NiSnSbTe6As5 (space group P-1) was studied in ML-r2SCAN, where its ε_elec from r2SCAN equals 23.5.

Within ML-HSE06, Ca₄Mg₈Mn₃S₁₅ (space group Pc) is found to have an electronic part of the relative permittivity (εel) of 4.42.

Within ML-r2SCANh, Ag₂MgZrO₄ (space group P2/m) is found to have an electronic part of the relative permittivity (εel) of 4.64.

Within ML-r2SCAN, ZnIn4As4Te (space group I-4) is found to have an ε_elec from r2SCAN of 12.5.